ML-r2SCAN+rVV10 predicts that Pb3MgBr8 in R-3m, rhombohedral has an effective mass of conduction electrons within the a–b plane of 0.36 m0.
ML-r2SCAN predicts that K5AcF8 in P3, trigonal has an effective mass of conduction electrons within the a–b plane of 0.57 m0.
ML-r2SCAN predicts that FrKGa2H8 in R-3, rhombohedral has an effective mass of conduction electrons within the a–b plane of 0.55 m0.
ML-r2SCAN gives KAsF6 in R-3, rhombohedral an effective mass of conduction electrons within the a–b plane of 0.88 m0.